compound & symmetry & method & phonon free energy F$_{ph}$(50 K) [meV atom⁻¹] \\
\hline
Sc$_{2}$Ga$_{4}$O$_{9}$ & R$\bar{3}$ & ML-r2SCAN & 69.8 \\
Ca$_{3}$Y$_{2}$Ru$_{3}$O$_{12}$ & Ia$\bar{3}$d & ML-r2SCAN & 61.4 \\